ML-HSE06 predicts that Ra<sub>2</sub>CuWO<sub>6</sub> [I4/mmm] has an estimated energy gap of 3.48 eV.

ML-PBE0 gives Nb<sub>4</sub>Sb<sub>4</sub>S<sub>5</sub>O<sub>5</sub> [C2/m] an estimated energy gap of 0.24 eV.

ML-HSE06 gives Mg<sub>3</sub>Te<sub>2</sub>Se [P-3m1] an estimated energy gap of 1.33 eV.

ML-HSE06 gives CaSnTe<sub>2</sub> [R-3m] an estimated energy gap of 1.52 eV.

ML-DD-RSH-CAM with spin-orbit coupling predicts that CsHgSb [Pbca] has an estimated energy gap of 0.96 eV.

ML-HSE06 gives IrI2Cl [C2/m, #12] an estimated energy gap of 2.35 eV.

ML-HSE06 gives Tl<sub>2</sub>CuCdScTe<sub>4</sub> [P3m1] an estimated energy gap of 0.80 eV.

ML-HSE06 gives Rb<sub>2</sub>NaCrH<sub>6</sub> [P-3m1] an estimated energy gap of 4.74 eV.